ML estimates for real and hypothetical materials

Task: estimate the ML-r2SCAN+rVV10 result for amorphous In69Fe19Sn12 oxide (remark: a learned potential made the glass).
Answer: elastic modulus (E) 110 GPa

Task: estimate the ML-r2SCAN+rVV10 result for non-crystalline aluminum hafnium silicon oxynitride (Hf/(Al+Hf+Si) = 0.31, Si/(Al+Hf+Si) = 0.19, N/(N+O) = 0.5) (remark: a learned potential made the glass).
Answer: elastic modulus (E) 173 GPa

Task: estimate the ML-r2SCAN+rVV10 result for non-crystalline Ag0.25Sb0.18Se0.07S0.5 (remark: a learned potential made the glass).
Answer: elastic modulus (E) 29.5 GPa

Task: estimate the ML-r2SCAN+rVV10 result for non-crystalline Ti0.43Te0.25Se0.32 (remark: a learned potential made the glass).
Answer: elastic modulus (E) 48.8 GPa

Q: What does ML-r2SCAN+rVV10 give for non-crystalline Ge0.03Si0.14Sb0.35Te0.48 (remark: a learned potential made the glass)?
A: The elastic modulus (E) is 21.7 GPa.

Q: What does ML-r2SCAN meta-GGA give for a-Fe0.43Co0.3Y0.12B0.15 (remark: a learned potential made the glass; the modulus is about 15% above a fully relaxed glass's)?
A: The elastic modulus (E) is 123 GPa.

Task: estimate the ML-r2SCAN+rVV10 result for non-crystalline Si–C–N (66 at.% Si, 17 at.% C and 17 at.% N, 2.412 g/cm3) (remark: a learned potential made the glass).
Answer: elastic modulus (E) 151 GPa

Task: estimate the ML-r2SCAN+rVV10 result for non-crystalline In0.04Te0.36Se0.6 (remark: a learned potential made the glass).
Answer: elastic modulus (E) 16.7 GPa

Task: estimate the ML-r2SCAN+rVV10 result for non-crystalline Ge0.38Li0.28Si0.25Zr0.09O1.58 (remark: a learned potential made the glass).
Answer: elastic modulus (E) 70 GPa

Task: estimate the ML-r2SCAN+rVV10 result for amorphous Ir47P33B20 oxide (remark: a learned potential made the glass).
Answer: elastic modulus (E) 64 GPa

Task: estimate the ML-r2SCAN+rVV10 result for non-crystalline Ga0.04Te0.86Se0.1 (remark: a learned potential made the glass).
Answer: elastic modulus (E) 19.1 GPa

Task: estimate the ML-r2SCAN+rVV10 result for amorphous Si61W29O10 at 3.221 g/cm³ (remark: a learned potential made the glass).
Answer: elastic modulus (E) 258 GPa